Rough figures, taken from calculations and perturbed at random.

The short answer is that the approximate r²SCAN E$_b$ (solute–vacancy, positive = attractive) for vacancy-mediated Sn diffusion on the W sublattice in bcc W is about 0.92 eV.
Note that the approximate r²SCAN E$_b$ (solute–vacancy, positive = attractive) for vacancy-mediated Ti diffusion on the Ir sublattice in fcc Ir is -0.15 eV.
With approximate r²SCAN, the E$_b$ (solute–vacancy, positive = attractive) for vacancy-mediated Ti diffusion on the Rh sublattice in fcc Rh is -0.10 eV.
Note that the approximate r²SCAN E$_b$ (solute–vacancy, positive = attractive) for vacancy-mediated In diffusion on the W sublattice in bcc W is about 0.7 eV.
For the E$_b$ (solute–vacancy, positive = attractive) of vacancy-mediated Mn diffusion on the Au sublattice in fcc Au, approximate r²SCAN yields about 0.1 eV.
Next is vacancy-mediated Re diffusion on the Pt sublattice in fcc Pt, where approximate r²SCAN puts the E$_b$ (solute–vacancy, positive = attractive) at about 0.06 eV.
For reference, the approximate r²SCAN E$_b$ (solute–vacancy, positive = attractive) for vacancy-mediated Co diffusion on the Ni sublattice in fcc Ni is about 0.01 eV.
The short answer is that the approximate r²SCAN E$_b$ (solute–vacancy, positive = attractive) for vacancy-mediated Si diffusion on the Ta sublattice in bcc Ta is 0.52 eV.
Entry for vacancy-mediated Mg diffusion on the Al sublattice in fcc Al: approximate r²SCAN E$_b$ (solute–vacancy, positive = attractive) = about 0.0 eV.
The E$_b$ (solute–vacancy, positive = attractive) that approximate r²SCAN assigns to vacancy-mediated Nb diffusion on the Ag sublattice in fcc Ag is about 0.00 eV.
The short answer is that the approximate r²SCAN E$_b$ (solute–vacancy, positive = attractive) for vacancy-mediated Ru diffusion on the Ag sublattice in fcc Ag is -0.09 eV.
